Estimates, from a fitted model

Columns: ML-estimated fundamental band gap [electron-volts]; ML-estimated room-temperature thermal conductivity [W/mK]; ML-estimated melting point [kelvins]
rubidium barium iron oxide (RbBaFeO3) is 2.6, 1.8, 1521
GaSnSe3 is 1.7, 1.2, 953
La2Co1.9Fe0.1S2O3 is 1.5, 2.6, 1757
Re3CaSN2O13 is 3.2, 2.2, 861
Cd1.45In1.05Co0.05Ti0.45O4 (Fd-3m, cubic) is 2.9, 3.1, 1758
cobalt zinc gallium oxide (Co0.8Zn0.2Ga2O4) is 3.5, 5.9, 1921
nickel dysprosium sulfide (NiDy2S4) is 1.2, 1.5, 1666
lanthanum tin selenide (La2Sn2Se7) is 0.9, 0.72, 1276
Nd3Si2IO8 is 4.9, 2.0, 1944
AgScTe2O6 is 3.6, 1.2, 1165
FeKGeSe4 is 1.4, 1.3, 925
Cu1.81Ag0.19ZnGeSe4 is 1.3, 2.1, 1121
NiYAs3O4 is 2.0, 3.1, 1265
FHgMnS (Pbam, orthorhombic) is 2.2, 2.5, 1072
NiO0.61Se0.39 is 1.0, 6.7, 1521
CuRbS4Y2 (Cmcm, orthorhombic) is 2.1, 1.6, 1556